compound & symmetry & system & functional & remark & result \\
\hline
KCoCrSe3 & P21/m & Se vacancy & ML-hybrid DFT (HSE06) & further charges may be stable & (+/0) thermodynamic transition level above the valence band edge 0.63 eV \\
Sr2CuAl7 & P4mm & (100) surface & ML-r²SCAN+rVV10 & - & specific surface energy 1.13 J/m2 \\